Machine-learning estimates, not calculations

Q: What does ML-predicted r2SCAN+rVV10 give for Fm-3m DyH2(111) on P63/mmc GaSe(0001) (remark: this method failed a lab check: work of separation)?
A: The work of separation is 0.83 J/m².

Task: estimate the ML-predicted r2SCAN+rVV10 result for cubic Bi₂Ru₂O₇ (111)/cubic Nb₃Sn (111).
Answer: work of separation 4.48 J/m²

Q: What does ML-predicted r2SCAN+rVV10 give for orthorhombic NiB (010)/cubic HoHg (100)?
A: The work of separation is 3.11 J/m².

Q: What does ML-predicted r2SCAN+rVV10 give for cubic HgPo (110)/orthorhombic Nb₃B₄ (001)?
A: The work of separation is 2.77 J/m².

Task: estimate the ML-predicted r2SCAN+rVV10 result for cubic Ac (111)/tetragonal PdHg (111).
Answer: work of separation 2.88 J/m²

Task: estimate the ML-predicted r2SCAN+rVV10 result for cubic GaSb (100)/cubic CuI (110).
Answer: work of separation 0.2 J/m²

Task: estimate the ML-predicted r2SCAN+rVV10 result for cubic HoAs (100)/cubic SrPd₂ (111).
Answer: work of separation 1.44 J/m²

Task: estimate the ML-predicted r2SCAN+rVV10 result for hexagonal Os (0001)/orthorhombic AgCd₂GaS₄ (100) (remark: this method failed a lab check: work of separation).
Answer: work of separation 1.75 J/m²

Task: estimate the ML-predicted r2SCAN+rVV10 result for tetragonal CuInTe₂ (110)/rhombohedral KYS₂ (101̄4).
Answer: work of separation 0.42 J/m²

Q: What does ML-predicted r2SCAN+rVV10 give for orthorhombic InOF (100)/tetragonal ZnSiAs₂ (110)?
A: The work of separation is 1.19 J/m².

Task: estimate the ML-predicted r2SCAN+rVV10 result for cubic Rb₂SnCl₆ (100)/orthorhombic ZrO₂ (110).
Answer: work of separation 0.43 J/m²

Task: estimate the ML-predicted r2SCAN+rVV10 result for P6222 NbGe2(10-11) on I4/mmm MoSi2(101).
Answer: work of separation 2.98 J/m²

Task: estimate the ML-predicted r2SCAN+rVV10 result for cubic ScNi₂ (111)/monoclinic Li₃TaO₄ (001) (remark: this method failed a lab check: work of separation).
Answer: work of separation 1.58 J/m²

Task: estimate the ML-predicted r2SCAN+rVV10 result for cubic Li (110)/tetragonal Pd₄Se (110).
Answer: work of separation 2.94 J/m²

Q: What does ML-predicted r2SCAN+rVV10 give for tetragonal MoO₂ (001)/orthorhombic CrB (111)?
A: The work of separation is 2.31 J/m².

Task: estimate the ML-predicted r2SCAN+rVV10 result for tetragonal FePt (001)/trigonal Pr₂O₂Se (0001) (remark: this method failed a lab check: work of separation).
Answer: work of separation 2.04 J/m²